Values estimated by a neural network for possibly hypothetical materials.

AlAs/GaAs0.4375P0.4375Sb0.125 on GaAs(110) was studied in ML-HSE06+SOC (remark: this method failed a lab check), where its valence band step from GaAs₀.₄₃₇₅P₀.₄₃₇₅Sb₀.₁₂₅ to AlAs equals -0.60 eV.